Estimated by a model fitted to DFT

At the ML-predicted r2SCAN+rVV10 level, Fm-3m Cu(110) on R-3m CsICl2(10-11) (remark: this method failed a lab check: work of separation) shows a work of separation per unit area of 1.63 J m-2.
At the ML-predicted r2SCAN+rVV10 level, P213 CoSi(111) on F-43m TaRuSb(110) (remark: this method failed a lab check: work of separation) shows a work of separation per unit area of 3.49 J m-2.
At the ML-predicted r2SCAN+rVV10 level, Pm-3n V3Sb(110) on Fm-3m ZrN(100) shows a work of separation per unit area of 3.95 J m-2.
According to ML-predicted r2SCAN+rVV10, Fm-3m PrH2(110) on Pm-3m YbIn(100) has a work of separation per unit area of 1.61 J m-2.